formula  symmetry  method  bulk modulus [GPa]
rhombohedral Pb2TeS  R-3m  ML-r2SCAN+rVV10  53
rhombohedral Al3Nb6Mn3Zr8Yb4  R3m  ML-r²SCAN  90
tetragonal PtHf4C5  I4/m  ML-GGA-PBEsol  260
Zr8SeS7I7F  Pm  ML-r2SCAN+rVV10  28.6